Formula & Space group & System & Theory & Remark & Result \\
\hline
LiSrVO$_{4}$ & I$\bar{4}$ & - & ML-DFT (r2SCAN) & without LO-TO splitting & highest Γ-point phonon frequency 876 cm-1 \\
Ni2AlSi3 & Pn-3m & - & ML-DFT (r2SCAN) & - & bulk elastic modulus 165 GPa \\
Na4WO5 & P21/c & temperature: 300 & ML-DFT (r2SCAN) & - & isotopically pure average lattice thermal conductivity at room temperature (r2SCAN, BTE) 2.41 W m-1 K-1 \\
Ta$_{4}$Pt$_{5}$Ge$_{5}$ & I$\bar{4}$ & - & ML-DFT (r2SCAN) & - & isotopically pure average lattice thermal conductivity at room temperature (r2SCAN, BTE) 15.4 W m-1 K-1 \\